Estimates, from a fitted model

Each compound, then its ML-estimated optical refractive index
Eu1 Na3 O9 Si3 1.59
La0.13Ba0.87TiS3 2.86
Mn0.98Fe0.01Sn0.97Sc0.0388Ti0.0012B2O6 1.84
F6 Na1 Rb2 Sb1 1.47
Ge1 N8 Sn1 Zn8 2.51
Na3 O9 Sm1 Zr3 1.90
Mn0.6Cd0.4Te 2.90
Cd2 K2 O12 Se3 (P213, No. 198) 1.65
Au5 F21 Fe2 1.69